Estimated by a model fitted to DFT

crystal, functional, ideal work of separation (W_sep) [J m⁻²]
silica(001) [P4₁2₁2]/orthorhombic lithium triborate (100) stack, ML-estimated r²SCAN+rVV10, 1.8
I41/amd Mo2N(001) on P-6m2 WC(11-20), ML-estimated r²SCAN+rVV10, 3.99
tetragonal tantalum dioxide (100)/delafossite PtCoO₂(0001) stack, ML-estimated r²SCAN+rVV10, 3.92
orthorhombic thorium disulfide (100)/cubic zinc diselenide (100) stack, ML-estimated r²SCAN+rVV10, 0.53